These calculated values have been blurred a little, so none is exact

Formula  Space group  System  Method  (+/0) CTL above the VBM [eV]
alpha-alumina  R-3c  C incorporated on the Al sublattice complexed with Si incorporated on the Al sublattice  approximate HSE06  4.73